A fitted model's guesses:

crystalline Hf3VN4 on amorphous HfO2 with 2 O/nm² between them by ML-r2SCAN (remark: a learned potential made the glass; this method failed a lab check) → effective work function of the metal on the dielectric 3.75 eV
La₃CeO₄Se₃ [Amm2, orthorhombic] by ML-r2SCAN → heat of formation -3.17 eV/atom
Hf2Cu on AlN(0001) by ML-r²SCAN with HSE06 band edges (remark: this method failed a lab check) → electron injection barrier 2.92 eV
amorphous B₀.₇Sn₀.₃O₁.₂N₀.₃ on a Ge substrate by ML-r²SCAN with hybrid band edges (remark: a learned potential made the glass; this method failed a lab check) → electron injection barrier 2.21 eV
AgMg(110) on BaWO4(101) (scheelite structure) by ML-r²SCAN+rVV10 (remark: this method failed a lab check) → interfacial cleavage energy 0.54 J/m2
Cu₅ScO₄ [P2/c, monoclinic] by ML-r2SCAN → average linear thermal expansion coefficient at 300 K 5.5 ppm/K
cubic HfO₂(111) deposited on tetragonal CuInS₂(110) by ML-r²SCAN+rVV10 with HSE06 band edges → valence band discontinuity ΔEv (positive if higher in the film) -2.43 eV
monolayer MoSe2 on NiSi2(110) by ML-r²SCAN+rVV10 → unrelaxed work of separation W_sep 0.37 J/m2
Sr₃Hf₈PbO₂₁ [P2₁3, cubic] by ML-r2SCAN → shear modulus 64 GPa
TiSb on an InGaAs₂(001) substrate by ML-r2SCAN → interfacial energy 0.37 J/m2
FeO(OH) (2L) by ML-r²SCAN+rVV10 (remark: this method failed a lab check) → reversible work of separation per unit interface area 0.912 J/m2
Y3ZrTaO9 [P21] by ML-r2SCAN → effective mass of electrons 3.2 m_e
tantalum disilicide [P6₂22, hexagonal], neutral Ta vacancy (VTa), μ_Ta at the Ta-rich limit by ML-r2SCAN → energy of formation 3.62 eV
MgS/In₀.₀₆₂₅Al₀.₂₅Ga₀.₆₈₇₅P heterojunction (substrate: GaAs(110)) by ML-HSE06 + SOC (remark: this method failed a lab check) → conduction band discontinuity ΔEc (positive if higher in the second layer) -0.34 eV
zinc orthosilicate [Pnma, orthorhombic], Cr atom occupying a Zn lattice site (CrZn), under the most favorable growth conditions for the defect by ML-r²SCAN with HSE06 band edges (remark: further charges may be stable) → defect formation energy E^f for a mid-gap Fermi level 0.59 eV
W4MoCr [P4/mmm] by ML-r²SCAN, quasi-harmonic to first order → mean linear thermal expansion coefficient at 300 K from r2SCAN 4.9 ppm/K